The following values are all machine-learning estimates of the named functional's results, rather than calculations or measurements. Some random noise has been added.

[surrogate HSE06] The defect-pair binding energy for a single Nb interstitial and H at a site normally held by O in adjacent positions in the polar orthorhombic HfO2 lattice (remark: all defects neutral) is 2.61 eV.
According to surrogate r2SCAN, the dopant segregation energy (positive if the dopant prefers the semiconductor interior to every interface site) for substitutional Bi at an interface site in the Zr2Cu/Si(111) stack (remark: an idealized interface) equals -1.46 eV.
For reference, the surrogate r2SCAN segregation energy (negative when the best interface site is more stable than a site inside the semiconductor) for the Ni interstitial at the buried interface of amorphous Lu2O3-covered Ge(001) (remark: an idealized interface; a learned potential made the glass) is -0.5 eV.
Evaluating the interstitial trapping energy for one Pd atom in an interstitial position added to a monovacancy with two In substituted in its first shell in germanium (remark: all defects neutral) with surrogate HSE06 gives 2.4 eV.
Going by surrogate r2SCAN, the best-site segregation energy for substitutional In on the Si site at the junction of Mo3Ge and SiGe(110) (remark: an idealized interface) should be -0.8 eV.
For interstitial Zn placed at the Sc5Si3-on-Si(111) interface (remark: an idealized interface), the segregation energy per dopant atom at the surrogate r2SCAN level of theory is -1.8 eV.
Question: For Ag(111) deposited over C at 0.89 monolayer coverage on Hf-ended aluminium diboride-type HfB2(0001) (remark: this method has passed no lab check, and failed one on pairs that react), what is the relaxed work of separation (impurity left on the energetically preferred surface) in surrogate r2SCAN+rVV10? Answer: 1.5 J/m².
Using surrogate r2SCAN, we find that the segregation energy (dopant energy at the best interface site minus that inside the semiconductor) for an extra Pd atom between lattice sites sitting between the Pt3In film and the Si(001) surface (remark: an idealized interface) is -1.5 eV.
With surrogate r2SCAN+rVV10, the relaxed work of separation (impurity left on the energetically preferred surface) for Cu(111) on TaSi2(0001) (C40 structure) with S impurities at 3.8e14 cm⁻² trapped beneath the film (remark: this method has passed no lab check, and failed one on pairs that react) is 1.8 J/m2.
The surrogate HSE06 functional places the defect-defect binding energy for an extra C atom between lattice sites immediately neighbouring Li at an interstitial site in monoclinic HfO2 (remark: all defects neutral) at about 2.41 eV.
Result for C at an interstitial site at the ScIn3/Si(001) interface (remark: an idealized interface), surrogate r2SCAN level, segregation energy (energy change on moving the dopant from inside the semiconductor to its most stable interface site): -2.2 eV.
The table lists the surrogate r2SCAN relaxed work of adhesion for a layer of Ag(111) on a substrate of SiO2(101) (α-cristobalite structure) with 7.3e14 H atoms per square centimetre sandwiched between them (remark: not checked against measurements) as 0.07 J/m2.
With surrogate r2SCAN+rVV10, the work of separation (relaxed separated slabs minus the joined interface, per unit area, with the impurity on its preferred side) for a layer of Pt(111) on a substrate of PbF2(111) (fluorite structure) with a sheet density of 3.3e14 H atoms per cm² sandwiched between them (remark: this method failed a lab check: a work of adhesion's change between two substrates) is 0.86 J/m2.
At the surrogate r2SCAN+rVV10 level, the relaxed interfacial work of separation for a layer of RuAl(110) on a substrate of rutile-type IrO2(110) with S at an areal density of 8.3 nm^-2 sandwiched between them (remark: this method has passed no lab check, and failed one on pairs that react) is 0.6 J/m².
Question: For substitutional Ga on the Mo site immediately neighbouring an adsorbed W atom in monolayer MoS2, what is the neutral-state binding energy in surrogate HSE06? Answer: 2.51 eV.
